amorphous Si64Ta20Ga16 oxide was studied in ML-r2SCAN+rVV10 (remark: a learned potential made the glass), where its formation energy equals -2.82 eV/atom. La8NiGa2(001) surface (C2/m, no. 12) was studied in ML-r2SCAN meta-GGA, where its adsorption energy of OOH by r2SCAN equals 1.23 eV. Within ML-DFT (PBEsol), ZrNi5(001) surface (P-1, no. 2) is found to have a work function of 4.83 eV. Within ML-r2SCAN+rVV10, PdGaS2(101) surface (I-42d, no. 122) is found to have a surface energy of 0.62 J/m². Al2O3-B2O3-TiO2 glass (molar ratio 51.3:22.6:26.1) was studied in ML-r2SCAN+rVV10 (remark: a learned potential made the glass), where its density equals 3.00 g/cm³. Within ML-HSE06 hybrid DFT, Rb2Ti(BO3)2 (R-3m, no. 166) is found to have a predicted band gap of 3.59 eV. Within ML-r2SCAN meta-GGA, Cr3FeRh4 (P1, no. 1) is found to have a plasma frequency of 2.84 eV. Within ML-HSE06 hybrid DFT, sodium erbium fluoride (NaErF4) (P3, no. 143) (remark: 4f levels left out) is found to have a predicted band gap of 9.84 eV. the Zn(0001)/AlP(100) interface was studied in ML-r2SCAN+rVV10 (remark: this method failed a lab check), where its work of separation equals 1.33 J/m². Pnma Co2Si(001) on Fm-3m MgO(100), fit 2 was studied in ML-r2SCAN+rVV10 with HSE06 band edges (remark: this method failed a lab check), where its electron barrier equals 3.58 eV. The (001) surface of Ra3InN3 (Cmcm) (from the bulk band edges) was studied in ML-r2SCAN meta-GGA, where its ionization potential equals 2.46 eV. Within an ML model of a learned potential, Sb45Se27Si16As12 glass is found to have a density of 4.88 g/cm³. Within ML-HSEsol, BaCd16Zn7Se16S8 (Pm, no. 6) is found to have an energy of formation of -0.83 eV per atom. Within ML-HSE06 hybrid DFT, the point defect Br(Se) in MgSe2 (Pa-3, no. 205) (remark: further charges may be stable) is found to have a transition level above valence band (+1/0) of 0.58 eV. BiGa3O6 (P2221, no. 17) was studied in ML-r2SCAN meta-GGA, where its predicted band gap equals 3.50 eV. Within ML-r2SCAN meta-GGA, AlN(000-1) with an YSe overlayer is found to have an interface energy of 1.26 J/m². Within ML-HSE06 + spin-orbit coupling, the In0.125Al0.875As0.3125P0.6875/Mg0.875Cd0.125S heterojunction (substrate: GaAs(110)) (remark: this method failed a lab check) is found to have an electron barrier from the first layer into the second of 0.16 eV. The point defect V(In) in AgInAsO5 (C2/m, no. 12) was studied in ML-HSE06 hybrid DFT (remark: further charges may be stable), where its transition level above valence band (+1/0) equals 0.68 eV. The (201) surface of Sr3Co2IrO9 (C2) was studied in ML-r2SCAN+U+rVV10, where its ionization potential equals 4.78 eV. Within ML-PBEsol + spin-orbit coupling, CuGeBiMoRh (R-3m) is found to have a resistivity at 300 K of 38.3 μΩ cm. Within ML-r2SCAN meta-GGA, CsAlAsPdAu (P-4m2, no. 115) is found to have a bulk modulus of 39.8 GPa. Within ML-r2SCAN with HSE06 band edges, ZnO(000-1) with a CoSi2 overlayer (remark: this method failed a lab check) is found to have an electron barrier of -0.02 eV. Within ML-r2SCAN+rVV10 with HSE06 band edges, Pd(111) on ZnTiO3(0001) (ilmenite structure) is found to have an electron barrier of 2.63 eV. Within ML-r2SCAN with HSE06 band edges, Mn on Si's site in MgSiAs2 (I-42d) (in the growth that favours it most) (remark: further charges may be stable) is found to have a formation energy with Fermi level in mid gap of 1.17 eV.